At the ML-r2SCAN+rVV10 and r2SCAN level, In₂BaTe₄ (space group Cccm) shows an integrated IR intensity (strongest peak) of 313 km/mol.
At the ML-r2SCAN+rVV10 shifted to the HSE06 gap level, C7H7CeN2O8 (space group P-1) shows a long-wavelength birefringence of 0.3.